Rough figures, taken from calculations and perturbed at random.

The predicted p-type barrier height for the HfN(100)/1L-MoSSe (Se side down) junction (remark: this method failed a lab check: a barrier's change between two contacts, against spectra), using approximate r²SCAN+rVV10 with HSE06 band edges, is about 1.83 eV.
Approximate DFT (r2SCAN) predicts the 3D migration barrier for Au hopping between interstitial positions in zinc-blende ZnS (q=+1) to be about 0.87 eV.
We report the approximate hybrid DFT (HSE06) metastable charge-state transition level (5+/4+) under the CBM for N on O's site next to Sr on Hf's site in HfZrO4 (Pc, an ordered alloy) as about 4.7 eV.
Method: approximate DFT (r2SCAN); property: E(impurity at interface) − E(impurity in bulk Ge); structure: O_i at the Ge/Si(110) heterointerface (1.59×10¹⁴ cm⁻²); value: -1.59 eV.
Using approximate DFT (r2SCAN), we find that the 3D migration barrier for diffusion of Zn-site Ga via Zn vacancies in zinc monoselenide (ZnSe) (q=-1) is 1.49 eV.
For Ge on Zr's site next to Ge on Zr's site in monoclinic ZrO2 (P21/c), the metastable charge-state transition level (3−/4−) referenced to the VBM at the approximate DFT (r2SCAN) level of theory is about 3.01 eV.
Modelling Sb for Si in plane 2 (site 3, with 1 Ti, 2 Ge and 2 Si as neighbours) at a contact of amorphous Ti0.62(Si,Ge)0.38 on Si0.5Ge0.5, sample 2 with approximate r²SCAN (VASP, relaxed), one finds that the n-SBH change is about 0.04 eV.
The approximate DFT (r2SCAN) functional places the maximum E_saddle among steps that move the dopant for diffusion of Ti-site Sn via Ti vacancies in rutile titanium(IV) oxide (q=-4) at about 2.25 eV.
Going by approximate hybrid DFT (HSE06), the pairing energy for Fermi level at the valence band maximum (positive = bound) for the Sn(Ga)–V(As) complex in gallium monoarsenide (GaAs) (remark: Sn_Ga–v_As can rearrange into a lower defect; v_As can rearrange into a lower defect) should be about 1.08 eV.
We consider Ge hopping between interstitial positions in zinc telluride (ZnTe) (q=+2), for which the approximate DFT (r2SCAN) 3D migration barrier is about 0.98 eV.
Evaluating the interface separation energy for a Co(111) [Fm3̄m]/BP(111)B [F4̄3m] junction (remark: this method failed a lab check: work of separation) with approximate r²SCAN+rVV10 gives 2.9 J m-2.
For diffusion of Ir-site Pd via Ir vacancies in iridium (Ir), approximate DFT (r2SCAN) gives the vacancy–solute binding energy (positive values indicate attraction) as about 0.04 eV.
With the approximate hybrid DFT (HSE06) functional, the pairing energy for neutral pair from neutral constituents (positive = bound) for the As(Ge)–Ga(Ge) complex in germanium (Ge) works out to about 1.39 eV.
If approximate DFT (r2SCAN) is used for the Ti(Al)–Zn(Al) complex in aluminium nitride (AlN) (remark: at or just beyond a band edge in HSE06), the resulting charge-state transition level (−/2−) referenced to the VBM is 5.24 eV.
Approximate DFT (r2SCAN) predicts the pairing energy for V(O)⁰ + V(Si)⁴⁻ → (V(O)-V(Si))⁴⁻ (positive = bound) for the V(O)–V(Si) complex in hafnon (hafnium(IV) silicate) (remark: the host may rearrange around v_O–v_Si(-4); v_O–v_Si(-4) may not be converged; v_O–v_Si can rearrange into a lower defect; v_Si(-4) may not be converged; v_Si can rearrange into a lower defect) to be about -0.6 eV.
The approximate r²SCAN+rVV10 with HSE06 band edges functional places the valence band offset of Mo₀.₇₅W₀.₂₅Te₂ with respect to WSeS for the 2D heterostructure WSeS/Mo₀.₇₅W₀.₂₅Te₂ (remark: this method failed a lab check: barrier for holes) at about 0.9 eV.
For the pairing energy for neutral pair from neutral constituents (positive = bound) of La on Zr's site next to a vacancy of O in monoclinic ZrO2 (P21/c), approximate hybrid DFT (HSE06) yields about 3.9 eV.
If you need the work of interfacial separation per unit area for TiN(001) in contact with TaB(111), approximate r²SCAN+rVV10 gives 2.35 J m-2.
